1. CaHf₂Mn₂ (P4/nmm): ML-r²SCAN daylight through a 10 nm film 29 %
2. La3ReZn12 (P4/mmm): ML-r²SCAN daylight through a 10 nm film 21 %
3. Ag₆Ga₂Hf (P4/mmm): ML-r²SCAN daylight through a 10 nm film 31 %
4. ZrHf2Zn3 (P6/mmm): ML-r²SCAN daylight through a 10 nm film 25 %
5. HoMgAu4Rh2 (C222): ML-r²SCAN daylight through a 10 nm film 24 %
6. Li5PtZn2 (Pbam): ML-r²SCAN daylight through a 10 nm film 42 %
7. Sc6Ta5Sn9 (P-1): ML-r²SCAN daylight through a 10 nm film 25 %
8. Mg₂Ni₆Pd (P3̄m1): ML-r²SCAN daylight through a 10 nm film 26 %
9. Ga₃Ni₄Sn₂ (I4/mmm): ML-r²SCAN daylight through a 10 nm film 28 %
10. As₂Cu₁₉Ge₁₂P₇ (Fdd2): ML-r²SCAN daylight through a 10 nm film 22 %
11. CaGa₆Pt (P4/mmm): ML-r²SCAN daylight through a 10 nm film 20 %
12. Pd₁₂Sc₃Zr (P4/mmm): ML-r²SCAN daylight through a 10 nm film 11 %